A fitted model's guesses for possibly hypothetical materials

At the ML-r²SCAN+rVV10 with HSE06 band edges level, Sn(100) on LiGaO2(100) (β-NaFeO2 structure) shows an electron barrier of 1.62 eV.
At the ML-r²SCAN+rVV10 with HSE06 band edges level, the interface between Ir (111) and andalusite-type Al2SiO5 (101) shows an electron barrier of 3.40 eV.
At the ML-r²SCAN+rVV10 with HSE06 band edges level, the interface between Rh (111) and zircon-type YVO4 (100) shows an electron barrier of 0.66 eV.
According to ML-r²SCAN+rVV10 with HSE06 band edges, the interface between Na (110) and GeO2 (110) (rutile type) has an electron barrier of 0.19 eV.
According to ML-r²SCAN+rVV10 with HSE06 band edges, the interface between Hf (0001) and lithium niobate-type LiTaO3 (10−10) has an electron barrier of 0.66 eV.
At the ML-r²SCAN+rVV10 with HSE06 band edges level, the interface between Pd (111) and andalusite-type Al2SiO5 (001) shows an electron barrier of 4.19 eV.
At the ML-r²SCAN+rVV10 with HSE06 band edges level, the interface between K (110) and BaO-ended cubic perovskite-type BaZrO3 (001) shows an electron barrier of 0.77 eV.
At the ML-r²SCAN+rVV10 with HSE06 band edges level, Pd(111) on HfGeO4(001) (scheelite structure) shows an electron barrier of 2.34 eV.